CrGaIr2 (P6/mmm, hexagonal) | ML-r2SCAN | unscreened plasma frequency: 3.5 eV
InMn2N4Re3 (P-43m, cubic) | ML-r2SCAN | unscreened plasma frequency: 2.4 eV
BOSc3V (P21/m, monoclinic) | ML-r2SCAN | unscreened plasma frequency: 1.7 eV
As3Bi3Ca17N6 (P-4m2, tetragonal) | ML-r2SCAN+rVV10 | unscreened plasma frequency: 2.0 eV
Al4BaLa2Pd (P4mm, tetragonal) | ML-r2SCAN | unscreened plasma frequency: 2.9 eV
BaCrO3 (Pm-3m, cubic) | ML-r2SCAN, from the Fermi surface | average Drude plasma frequency: 2.3 eV
FeIn2La6Ni (I4mm, tetragonal) | ML-r2SCAN | unscreened plasma frequency: 2.7 eV
S2Se3TiTl4 (R-3m, rhombohedral) | ML-r2SCAN+rVV10 | unscreened plasma frequency: 1.3 eV
CuZr2 (R3, rhombohedral) | ML-r2SCAN | unscreened plasma frequency: 2.3 eV
La2Au2Sb (R3) | ML-r2SCAN+rVV10 | unscreened plasma frequency: 1.9 eV
VMnCoGe (F-43m) | ML-r2SCAN | unscreened plasma frequency: 3.0 eV
Al2MnRh3 (P4/mmm, tetragonal) | ML-r2SCAN | unscreened plasma frequency: 3.9 eV